ML estimates (not calculations).

## CrGe21As15Se25 (P2/c)
ML-r2SCAN+rVV10 results
elastic shear modulus: 19.4 GPa

## MgMoS4 (P-42m)
ML-DFT-r2SCAN results
elastic shear modulus: 8.8 GPa

## MgZn2O3 (R3m)
ML-DFT-HSE06 results
enthalpy of formation: -1.93 eV/atom

## Ag(110)/WS2 monolayer junction
ML-r2SCAN+rVV10 results
unrelaxed interfacial cleavage energy: 0.70 J m⁻²

## AgMg2GaS4 (I-42m)
ML-DFT-r2SCAN results
conduction-band effective mass: 0.259 m0

## MnVC2 (10-14) (R-3m)
ML-DFT-r2SCAN results
workfunction: 4.37 eV

## Zr10MoBi5 (R-3)
ML-DFT-r2SCAN results
predicted bandgap energy: 0.00 eV

## BAsS4 (I222), boron-site beryllium (Be_{B})
ML-r2SCAN+rVV10 with HSE06 band edges results
remark: further charges may be stable
(0/-) CTL above the VBM: 0.84 eV

## Fm-3m VH2(110) on P-62m CaAgP(10-10)
ML-r2SCAN+rVV10 with HSE06 band edges results
remark: this method failed a lab check
Schottky barrier to the conduction band: 0.04 eV

## SrNi2Ge (P6_3/mmc)
ML-r2SCAN, from the Fermi surface results
average plasma frequency: 5.25 eV

## Pt2Ni9Sn (P-3m1)
ML-DFT-PBEsol results
compression modulus: 222 GPa

## CaSi2S5 (Cmce)
ML-r2SCAN and r2SCAN+rVV10 results
ε∞: 4.64

## NaHfS2 (0001) (P6_3/mmc)
ML-DFT-r2SCAN results
workfunction: 1.95 eV

## SrDy2S4 (I-42d)
ML-DFT-HSE06 results
total (electronic + ionic) dielectric constant: 19.4

## In3YO6 (0001) (R-3)
ML-DFT-r2SCAN results
specific surface energy: 1.25 J m⁻²

## AuTi electrode on amorphous HfO2, with 7 interfacial O atoms per nm²
ML-DFT-r2SCAN results
remark: a learned potential made the glass
work of separation with slabs frozen at the interface geometry: 3.91 J m⁻²

## Hf4S2C3 (R-3m), (01-12) surface
ML-DFT-r2SCAN results
DFT-r2SCAN NH3 adsorption energy: -1.28 eV

## Ca5Sb3 on Ga2AsSb(110)
ML-DFT-r2SCAN results
interfacial energy σ: -0.05 J m⁻²

## Cs2Sc2HfSe6 (C2/m)
ML-r2SCAN+rVV10 results
enthalpy of formation: -1.83 eV/atom

## cubic GaAs(100) with a trigonal MgCl2(0001) overlayer
ML-r2SCAN+rVV10 with HSE06 band edges results
valence band offset of MgCl2 with respect to GaAs: -4.59 eV

## Co (Fm-3m), dilute limit of Mn doping
ML-DFT-r2SCAN results
heat of solution ΔH_sol from the pure element: 0.11 eV

## NaAuSn2Cl6 (110) (Pa-3)
ML-r2SCAN+rVV10 results
ionization energy: 7.02 eV

## ZnAg6PdBr2F8 (210) (Fm-3m)
ML-DFT-r2SCAN results
specific surface energy: 0.39 J m⁻²

## amorphous La8Ga12Te80
ML-r2SCAN+rVV10 results
remark: a learned potential made the glass
Young's modulus: 22.2 GPa